Approximate values: calculated results with some random noise added.

With approximate DFT-HSE06, the 2D migration barrier in the (0 0 1) plane for N_i diffusion in rhombohedral lithium metatantalate (+3 charge state) is about 0.9 eV.
For C at the As position neighboring a vacant Ga site in GaAs (gallium monoarsenide) (remark: C_As–v_Ga can rearrange into a lower defect; v_Ga can rearrange into a lower defect), the complex binding energy ((C_As–Va_Ga)′ from C_As′ + Va_Ga×, positive means attraction) expected from approximate DFT-HSE06 is 0.45 eV.
Note that the approximate DFT-r2SCAN metastable (0/-) level relative to the valence band maximum for Sr at the Hf position in monoclinic hafnium(IV) oxide (P2_1/c, no. 14) (remark: the host may rearrange around Sr_Hf(0)) is about 0.23 eV.
For the C-doped Ir Σ11(113) grain boundary (interstitial site 1, 2-fold cell), approximate r2SCAN (VASP, on a learned potential's structure, mesh ang: 32) gives the segregation energy per point defect as -0.84 eV.
At the approximate DFT-HSE06 level, the 2D migration barrier in the (0 0 1) plane for In migration by the vacancy mechanism in AlN (P63mc, wurtzite, on Al's site, paired with a vacancy of Al, charge -3) is 2.20 eV.
For Br_i diffusion in β-gallium sesquioxide (+1 charge state), the approximate DFT-r2SCAN migration barrier ΔE_m in all three dimensions (upper limit) is 2.6 eV.
Q: What is the approximate DFT-HSE06 complex binding energy (Fermi level at the valence band maximum, positive means attraction) for B at the Ga position neighboring Ca at the Ga position in GaN (gallium mononitride)? A: about 1.1 eV.
Q: What is the approximate r2SCAN+rVV10 separation work for PtSi(011) with a Cu(001) overlayer? A: about 2.57 J/m^2.
In this work, the complex binding energy (neutral defects, positive means attraction) for Ga at the Zn position neighboring Li at the Zn position in ZnO (zinc monoxide) (remark: a level of Li_Zn(0) may be missing; Li_Zn probably holds its hole too weakly here) at the approximate DFT-HSE06 level is 2.5 eV.
Result for Ia-3 Lu2O3(110) on P42/nmc ZrO2(100), approximate r2SCAN+rVV10 level, ideal work of separation (W_sep): about 3.32 J/m^2.
Using approximate DFT-r2SCAN, we find that the unrelaxed work of separation for crystalline Mo on amorphous Al2O3 with 4.5 O/nm² between them (remark: a learned potential made the glass) is about 1.57 J/m^2.
Density functional theory with approximate DFT-HSE06 puts the energy at the As site in the second atomic layer of In0.5Al0.5As relative to the main interface site for N in place of As at the interface of In0.5Al0.5As on In0.5Ga0.5As(001) (1.44×10¹⁴ per cm²) at about -0.02 eV.
